Estimates for ideal, clean interfaces

Calculations on TiGe2 (111) (Fddd) on an Ag3Sn (100) (Pmmn) substrate with ML-r2SCAN+rVV10 yield a work of separation W_sep of 1.2 J/m^2.
Calculations on MgS (100) (Fm-3m) on a GeS (001) (Pnma) substrate with ML-r2SCAN+rVV10 yield a work of separation W_sep of 0.35 J/m^2.
With ML-r2SCAN+rVV10, we obtain for Fm-3m Au(111) on Pnma SrIn2O4(100) (remark: this method failed a lab check: work of separation) a work of separation W_sep of 1.27 J/m^2.
With ML-r2SCAN+rVV10, we obtain for Pt2Si (101) (I4/mmm) on an AgAlSe2 (110) (I-42d) substrate (remark: this method failed a lab check: work of separation) a work of separation W_sep of 1.27 J/m^2.
With ML-r2SCAN+rVV10, we obtain for NdGa2 (10-12) (P6/mmm) on an In (001) (I4/mmm) substrate a work of separation W_sep of 1.7 J/m^2.
Calculations on PbS (100) (Fm-3m) on an YCuO2 (11-22) (P63/mmc) substrate with ML-r2SCAN+rVV10 yield a work of separation W_sep of 0.84 J/m^2.
Calculations on Ti(0001) on HfO2(001) (baddeleyite structure) with ML-r2SCAN+rVV10 (remark: this method failed a lab check: a work of adhesion's change between two substrates) yield a work of separation W_sep of 3.02 J/m^2.
With ML-r2SCAN+rVV10, we obtain for TbN (100) (Fm-3m) on a PrSF (001) (P4/nmm) substrate a work of separation W_sep of 0.88 J/m^2.
With ML-r2SCAN+rVV10, we obtain for Sr2GeSe4 (100) (Ama2) on an Ag2O3 (010) (Fdd2) substrate a work of separation W_sep of 1.69 J/m^2.
Calculations on Cu3Sn (100) (Pmmn) on a NiSi2 (110) (Fm-3m) substrate with ML-r2SCAN+rVV10 yield a work of separation W_sep of 2.04 J/m^2.
With ML-r2SCAN+rVV10, we obtain for ScAl3 (100) (Pm-3m) on a PdAs2 (100) (Pa-3) substrate a work of separation W_sep of 2.39 J/m^2.
Calculations on C40-type NbSi2 (11−21) with a Ce (111) overlayer with ML-r2SCAN+rVV10 (remark: this method has passed no lab check, and failed one on pairs that react) yield a work of separation W_sep of 3.12 J/m^2.
With ML-r2SCAN+rVV10, we obtain for Ni3C (01-12) (R-3c) on a TmIn3 (110) (Pm-3m) substrate a work of separation W_sep of 3.45 J/m^2.
With ML-r2SCAN+rVV10, we obtain for Na (100) (Im-3m) on a Cu (110) (Fm-3m) substrate a work of separation W_sep of 1.28 J/m^2.
With ML-r2SCAN+rVV10, we obtain for ZnSiO3 (110) (C2/c) on a SnS2 (0001) (P-3m1) substrate a work of separation W_sep of 0.28 J/m^2.
With ML-r2SCAN+rVV10, we obtain for Ni3Sn4 (20-1) (C2/m) on a Co2MnSi (111) (Fm-3m) substrate a work of separation W_sep of 3.51 J/m^2.